Properties predicted by machine learning for known or invented materials (not simulated directly):

Calculations on a β-Al1.25In0.25Ga0.5O3/β-Al0.75In0.25GaO3 heterostructure grown on β-Al0.5Ga1.5O3(010) with an ML model of a dielectric-dependent hybrid + SOC (remark: this method failed a lab check) yield a VBO (β-Al1.25In0.25Ga0.5O3 relative to β-Al0.75In0.25GaO3) of -0.16 eV.
Calculations on a SrHfO3/BiSc0.25Lu0.75O3 heterostructure grown on SrTiO3(001) with an ML model of a dielectric-dependent hybrid + SOC (remark: this method failed a lab check) yield a VBO (SrHfO3 relative to BiSc0.25Lu0.75O3) of -1.42 eV.